Surrogate-model predictions

At the surrogate r2SCAN+rVV10 level, ruthenium(0001)/tungsten disilicide (101) (remark: this method has passed no lab check, and failed one on pairs that react) shows a W_sep of 4.6 J/m^2.